Estimates, from a fitted model

# ML-estimated Young's modulus [GPa]; ML-estimated thermal conductivity [W/(cm K)]; ML-estimated modulus of rigidity [GPa]
Zn₁₂₆Cl₁₃: 85 0.327 31
Zr2Ge (Fd-3m): 212 0.273 80
AlNb₆AuC₄: 267 0.139 100
Mg₁.₉₅Li₀.₀₅Ge₀.₉Sn₀.₁: 95 0.0375 43
In₃Cu: 54 0.50 19
ZnCS₂: 39.0 0.0358 15
Zr₂Nb₃C₂N₃: 426 0.294 170
Zr₉InN₁₃: 275 0.054 110
BAl₃N: 229 0.166 100
Ti₃Si₀.₄₂C₂Ge₀.₅₈: 317 0.317 130
Hf₀.₇₃Nb₀.₂₇Si₂: 283 0.288 120
ScTaTiCrNbC₅: 429 0.143 180
As₇Co₁₂Sr₂: 159 0.0199 61
BP₀.₈Zr₀.₂: 314 0.346 140
Gd₀.₈₅₅Sm₀.₀₄₅Ga₆Sn₆: 79 0.147 30
Al₁₀Hg₃Mo₂: 150 0.144 60